1. HfO₂/Nb₃Ir interface: ML-r2SCAN meta-GGA (remark: a learned potential made the glass; this method failed a lab check) effective work function 3.8 eV